Output of a DFT surrogate for possibly hypothetical materials (not first-principles results).

ML-r²SCAN+U run on monoclinic zinc cadmium titanium oxide (Zn3Cd2TiO6) (C2), neutral missing O atom, O-rich finished: ΔE_f = 3.7 eV